Estimates from a network trained on simulations for known or invented materials (not first-principles results)

We ran ML-r2SCAN on Ca6Ga6Cu17SnPt6 [F-43m] and found that its cohesive energy with SOC is 4.02 eV per atom.
We ran ML-r2SCAN on MgNiRhSb [F-43m] and found that its cohesive energy with SOC is 3.87 eV per atom.
When MgCrIr4Sc2 [P4/mmm] is calculated with ML-r2SCAN, the cohesive energy with SOC is 5.59 eV per atom.
We ran ML-r2SCAN on Zr6AlSi2 [P4/nbm] and found that its cohesive energy with SOC is 5.77 eV per atom.
We ran ML-r2SCAN on RhCu2Zn [P4/mmm] and found that its cohesive energy with SOC is 3.83 eV per atom.
When Ti4PdC2 [Cmcm] is calculated with ML-r2SCAN, the cohesive energy with SOC is 6.22 eV per atom.
When Sr3In2Si9 [Immm] is calculated with ML-r2SCAN, the cohesive energy with SOC is 3.82 eV per atom.
When Sr2YbTaO6 [P21/c] is calculated with ML-r2SCAN, the cohesive energy with SOC is 6.43 eV per atom.